Predictions of a model fitted to DFT

Task: estimate the ML-r²SCAN result for Au3Hf on amorphous HfO2 with 7 O/nm² between them (remark: a learned potential made the glass).
Answer: work of separation W_sep without relaxation 4.40 J m-2

Task: estimate the ML-r²SCAN+rVV10 result for YF₃(010) (Pnma) on top of Ag₂BaS₂(0001) (P3̄m1) (remark: this method failed a lab check).
Answer: W_sep 0.39 J m-2

Task: estimate the ML-r²SCAN result for the Sc₃Tb (303̄1) surface (space group P6₃/mmc).
Answer: vacuum work function 3.25 eV

Q: What does ML-r²SCAN+rVV10 with HSE06 band edges give for BaHCl(001) (P4/nmm) on CuNbO₃(111) (C2/m)?
A: The band offset VBM(BaHCl) − VBM(CuNbO₃) is -0.27 eV.

Q: What does ML-r²SCAN+rVV10 give for Sn₃Li₂Ge₂Te₄Se₂ (space group R3̄m)?
A: The total (electronic + ionic) dielectric constant is 204.

Q: What does ML-r²SCAN+rVV10 with HSE06 band edges give for a H interstitial defect (Hᵢ) in NbSeCl₃ (space group P2/c) (growth conditions most conducive to defect formation) (remark: further charges may be stable)?
A: The formation energy for EF in the middle of the band gap is 1.69 eV.

Q: What does ML-r²SCAN give for CoSb on top of a-HfSiO₄ (remark: a learned potential made the glass; this method failed a lab check)?
A: The gate electrode EWF is 4.90 eV.

Q: What does ML-r²SCAN with hybrid band edges give for the a-Si₀.₅Sn₀.₅O₁.₇₁N₀.₁₉/ML MoSe₂ interface (remark: a learned potential made the glass; this method failed a lab check)?
A: The CBO (barrier for electrons) is -0.08 eV.